Surrogate-model predictions

film of fcc Pd(110) on orthorhombic Pd$_3$B(001) / ML-estimated r²SCAN+rVV10 / work of separation: 3.2 J/m^2
film of SiO$_2$(101) [I$\bar{4}$2d] on orthorhombic CaBr$_2$(110) / ML-estimated r²SCAN+rVV10 / work of separation: 1.5 J/m^2
film of rhombohedral RbSmSe$_2$(10$\bar{1}$4) on monoclinic InTaO$_4$(110) / ML-estimated r²SCAN+rVV10 / work of separation: 0.9 J/m^2
film of marcasite-type NiSb$_2$(101) on cubic CoAl(100) / ML-estimated r²SCAN+rVV10 / work of separation: 3.7 J/m^2
Ag(111) on C-ended W2C(110) (ζ-Fe2N structure) / ML-estimated r²SCAN+rVV10 (remark: this method has passed no lab check, and failed one on pairs that react) / work of separation: 2.1 J/m^2
film of orthorhombic SrCaSi(101) on monoclinic LuNbO$_4$(110) / ML-estimated r²SCAN+rVV10 / work of separation: 1.8 J/m^2
Ti-terminated Ti$_3$SiC$_2$(0001) (312 MAX type)–Y(0001) interface / ML-estimated r²SCAN+rVV10 (remark: this method has passed no lab check, and failed one on pairs that react) / work of separation: 3 J/m^2
film of trigonal La$_2$O$_2$Se(01$\bar{1}$1) on cubic Na$_2$S(111) / ML-estimated r²SCAN+rVV10 / work of separation: 0.4 J/m^2
film of hexagonal MgB$_2$(10$\bar{1}$1) on cubic CoAl(110) / ML-estimated r²SCAN+rVV10 / work of separation: 2.9 J/m^2
C2/m NbTe2(20-1) on Pm-3m AuZn(100) / ML-estimated r²SCAN+rVV10 / work of separation: 1.2 J/m^2
film of hexagonal Ti(10$\bar{1}$0) on tetragonal Sn(101) / ML-estimated r²SCAN+rVV10 / work of separation: 3.2 J/m^2
C2/m TaAs2(20-1) on Fm-3m LaN(100) / ML-estimated r²SCAN+rVV10 (remark: this method failed a lab check: work of separation) / work of separation: 1.3 J/m^2